Surrogate-model predictions (not first-principles results):

ML-r2SCAN+rVV10 run on ordered RbSn0.25Ge0.25Si0.5 [I-4, No. 82], temperature: 300 finished: isotope-pure κph at T = 300 K, averaged over directions (BTE, r2SCAN) = 0.37 W m⁻¹ K⁻¹
ML-r2SCAN run on As4 Ba3 Li4 [Immm, No. 71], temperature: 300 K finished: isotopically pure lattice thermal conductivity = 1.58 W m⁻¹ K⁻¹
ML-r2SCAN+rVV10 run on Al2 Cu1 Na1 Te4 [P21/m, No. 11], temperature: 300 K finished: isotopically pure lattice thermal conductivity = 0.95 W m⁻¹ K⁻¹
ML-r2SCAN run on B8 Ca1 Mo1 Na3 P16 Re3 [R3m, No. 160], temperature: 300 finished: isotope-pure κph at T = 300 K, averaged over directions (BTE, r2SCAN) = 16.8 W m⁻¹ K⁻¹
ML-r2SCAN run on Cd3 Mg14 Nd1 P31 Sr21 [C2/m, No. 12], temperature: 300 finished: isotope-pure κph at T = 300 K, averaged over directions (BTE, r2SCAN) = 2.05 W m⁻¹ K⁻¹
ML-r2SCAN run on Ba1 Bi2 O6 Pd1 [R3, No. 146], temperature: 300 K finished: isotopically pure lattice thermal conductivity = 1.46 W m⁻¹ K⁻¹
ML-r2SCAN run on K4P2Se6·4H2O [Cmce, No. 64], temperature: 300 K finished: isotopically pure lattice thermal conductivity = 0.79 W m⁻¹ K⁻¹
ML-r2SCAN run on SrB2O4 [C2] finished: isotope-pure κph at T = 300 K, averaged over directions (BTE, r2SCAN) = 3.7 W m⁻¹ K⁻¹
ML-r2SCAN run on Li2BaW2O8 [C2/c], temperature: 300 finished: isotope-pure κph at T = 300 K, averaged over directions (BTE, r2SCAN) = 1.22 W m⁻¹ K⁻¹
ML-r2SCAN+rVV10 run on SrGdCuTe3 [P31m], at 300 K finished: isotopically pure lattice thermal conductivity = 1.94 W m⁻¹ K⁻¹
ML-r2SCAN+rVV10 run on Ba2 Ga2 P4 Sr1 [P-1, No. 2], temperature: 300 K finished: isotopically pure lattice thermal conductivity = 2.12 W m⁻¹ K⁻¹
ML-r2SCAN run on ordered CdTe0.25S0.75 [R3m, No. 160] finished: isotope-pure κph at T = 300 K, averaged over directions (BTE, r2SCAN) = 4.2 W m⁻¹ K⁻¹
ML-r2SCAN+rVV10 run on Cr2 S7 Sr1 Tb2 [P63cm, No. 185], temperature: 300 K finished: isotopically pure lattice thermal conductivity = 1.82 W m⁻¹ K⁻¹
ML-r2SCAN run on Ca2 Cd1 F6 [P42/mnm, No. 136], temperature: 300 K finished: isotopically pure lattice thermal conductivity = 3.6 W m⁻¹ K⁻¹
ML-r2SCAN+rVV10 run on Sr3MgIn8S16 [Cmmm], at 300 K finished: isotopically pure lattice thermal conductivity = 1.70 W m⁻¹ K⁻¹
ML-r2SCAN run on Cu2 O2 Sr1 [C2/c, No. 15] finished: isotope-pure κph at T = 300 K, averaged over directions (BTE, r2SCAN) = 3.10 W m⁻¹ K⁻¹
ML-r2SCAN+U run on Ga2 O6 Sc1 V1 [R3, No. 146], temperature: 300 K finished: isotopically pure lattice thermal conductivity = 6.5 W m⁻¹ K⁻¹
ML-r2SCAN run on Ca2 Cd1 O3 [Cmc21, No. 36], temperature: 300 finished: isotope-pure κph at T = 300 K, averaged over directions (BTE, r2SCAN) = 11.0 W m⁻¹ K⁻¹
ML-r2SCAN run on Cs2 In1 K2 La3 Sb16 [C2, No. 5] finished: isotope-pure κph at T = 300 K, averaged over directions (BTE, r2SCAN) = 0.40 W m⁻¹ K⁻¹
ML-r2SCAN run on Hg1 In17 Li3 Se27 [P21/m, No. 11] finished: isotope-pure κph at T = 300 K, averaged over directions (BTE, r2SCAN) = 0.68 W m⁻¹ K⁻¹
ML-r2SCAN+U run on Mo3 O6 Y1 [Ia-3, No. 206], temperature: 300 K finished: isotopically pure lattice thermal conductivity = 11.5 W m⁻¹ K⁻¹
ML-r2SCAN run on Nd2 Se4 Sr1 [P2/m, No. 10] finished: isotope-pure κph at T = 300 K, averaged over directions (BTE, r2SCAN) = 3.5 W m⁻¹ K⁻¹
ML-r2SCAN run on Na1 O4 Re1 [I41/a, No. 88], temperature: 300 K finished: isotopically pure lattice thermal conductivity = 0.99 W m⁻¹ K⁻¹
ML-r2SCAN run on Al2 N3 Sc1 [Cmc21, No. 36] finished: isotope-pure κph at T = 300 K, averaged over directions (BTE, r2SCAN) = 51 W m⁻¹ K⁻¹
ML-r2SCAN run on Cu2HgSnOS3 [Cm], at 300 K finished: isotopically pure lattice thermal conductivity = 1.45 W m⁻¹ K⁻¹
ML-r2SCAN+rVV10 run on Mo2 O7 Si1 [P1, No. 1], temperature: 300 K finished: isotopically pure lattice thermal conductivity = 9.6 W m⁻¹ K⁻¹
ML-r2SCAN run on B1 Cs1 O2 [P-3m1, No. 164] finished: isotope-pure κph at T = 300 K, averaged over directions (BTE, r2SCAN) = 0.97 W m⁻¹ K⁻¹
ML-r2SCAN run on Hg15 Ni13 O28 [P-3, No. 147], temperature: 300 K finished: isotopically pure lattice thermal conductivity = 3.5 W m⁻¹ K⁻¹
ML-r2SCAN run on Fe1 La2 Lu3 O12 Te1 [R3, No. 146], temperature: 300 finished: isotope-pure κph at T = 300 K, averaged over directions (BTE, r2SCAN) = 4.1 W m⁻¹ K⁻¹
ML-r2SCAN run on Gd2 Hf1 O5 [P42/mnm, No. 136], temperature: 300 K finished: isotopically pure lattice thermal conductivity = 5.8 W m⁻¹ K⁻¹
ML-r2SCAN+rVV10 run on Be1 Cd3 Mg3 P6 Zn2 [P-4, No. 81] finished: isotope-pure κph at T = 300 K, averaged over directions (BTE, r2SCAN) = 2.03 W m⁻¹ K⁻¹
ML-r2SCAN+rVV10 run on CaTe [F-43m] finished: isotope-pure κph at T = 300 K, averaged over directions (BTE, r2SCAN) = 3.15 W m⁻¹ K⁻¹